Properties predicted by machine learning for known or invented materials (not calculations).

Compound & Symmetry & Functional & r2SCAN-calculated ε$_{inf}$ \\
\hline
Na$_4$O(NO$_3$)$_2$ & P-4n2, no. 118 & ML-r2SCAN meta-GGA & 2.20 \\